Machine-learning estimates, not calculations

When P4/nmm InBi(102) on Immm RbO(011) is calculated with ML-predicted r2SCAN+rVV10 (remark: this method failed a lab check: work of separation), the work of separation is 0.44 J/m². We ran ML-predicted r2SCAN+rVV10 on Im$\bar{3}$m Nb(110)/P6$_{3}$/mmc V$_{2}$GaC(0001) and found that its work of separation is 4.97 J/m². We ran ML-predicted r2SCAN+rVV10 on Pm-3n Mo3Ga(100) on Pa-3 MgTe2(100) (remark: this method failed a lab check: work of separation) and found that its work of separation is 2.52 J/m². When Fm-3m Ag(110) on R-3m NaYS2(0001) is calculated with ML-predicted r2SCAN+rVV10 (remark: this method failed a lab check: work of separation), the work of separation is 0.58 J/m².